{"compound": "Re2ScTi18", "space_group": "No. 8", "method": "ML-DFT (r2SCAN)", "ρ(300 K) [micro-ohm cm]": 190}
{"compound": "Al11Ge4Ni8Y", "space_group": "No. 2", "method": "ML-hybrid DFT (HSE06)", "estimated energy gap [eV]": 0.00}
{"compound": "CrMnO6Te", "space_group": "No. 18", "method": "ML-r²SCAN+U", "estimated energy gap [eV]": 0.91}
{"compound": "LaScO3/AgNbO3 heterojunction on a (001) PbSnO3 substrate", "method": "an ML model of a dielectric-dependent hybrid with spin–orbit coupling", "remark": "this method failed a lab check", "CBO (AgNbO3 − LaScO3) [eV]": -3.09}
{"compound": "K3Al2Sb3", "space_group": "Cmcm", "system": "(130) surface", "method": "ML-r²SCAN+rVV10", "ionization potential (IP) [eV]": 3.37}
{"compound": "Mn3O9PbTh2", "space_group": "No. 5", "system": "O_i defect", "method": "ML-r²SCAN with HSE06 band edges", "remark": "further charges may be stable", "charge-state transition level (+/0) referenced to the VBM [eV]": 0.35}
{"compound": "AsSe4Te", "space_group": "No. 12", "method": "ML-r²SCAN+rVV10", "free-carrier plasma frequency [eV]": 3.26}
{"compound": "AlCuSTe", "space_group": "No. 24", "method": "ML-r²SCANh", "total (electronic + ionic) dielectric constant": 9.0}
{"compound": "tin", "space_group": "No. 194", "system": "scandium dissolved at low concentration", "method": "ML-DFT (r2SCAN)", "heat of solution with respect to the pure elemental solute [eV]": -0.06}
{"compound": "Y2Au/3C-SiC(100)", "method": "ML-DFT (r2SCAN)", "energy per unit interface area [J/m^2]": 1.41}
{"compound": "Ba2(C2O4)Cl2·2H2O", "space_group": "C2/m", "method": "ML-DFT (r2SCAN)", "optical dielectric constant": 2.76}
{"compound": "Ca2Ge", "space_group": "Pnma", "method": "ML-DFT (r2SCAN)", "isotopically pure average lattice thermal conductivity at 300 K (r2SCAN, BTE) [W m⁻¹ K⁻¹]": 1.82}